formula  method  remark  work of interfacial separation per unit area [J/m²]
rock salt-type SrO (001) with a Mg (0001) overlayer  ML-r²SCAN+rVV10  this method failed a lab check  0.61
V-terminated A15-type V3Si (001) with a RuAl (110) overlayer  ML-r²SCAN+rVV10  this method failed a lab check  4.46
Ag(111) on YAlO3(010) (orthorhombic perovskite structure)  ML-r²SCAN+rVV10  this method failed a lab check  1.40
scheelite-type CaMoO4 (001) with a NiAl (110) overlayer  ML-r²SCAN+rVV10  this method failed a lab check  0.63
A-type sesquioxide-type La2O3 (0001) with an In (101) overlayer  ML-r²SCAN+rVV10  this method failed a lab check  0.62
monoclinic tungsten trioxide-type WO3 (001) with an Ir (001) overlayer  ML-r²SCAN+rVV10  this method failed a lab check  0.86
tungsten carbide-type MoC (10−10) with a CoAl (110) overlayer  ML-r²SCAN+rVV10  this method failed a lab check  4.47
rock salt-type KCl (110) with a Ce (111) overlayer  ML-r²SCAN+rVV10  this method failed a lab check  0.50
Cu(111) on Si3N4(10−10) (α-silicon nitride structure)  ML-r²SCAN+rVV10  this method failed a lab check  1.94
delafossite-type PdCoO2 (01−11) with a Pd (111) overlayer  ML-r²SCAN+rVV10  this method failed a lab check  2.25
lithium niobate-type LiNbO3 (11−20) with a Ta (110) overlayer  ML-r²SCAN+rVV10  this method failed a lab check  2.73
Mg(0001) on VC(110) (rock salt structure)  ML-r²SCAN+rVV10  this method failed a lab check  3.02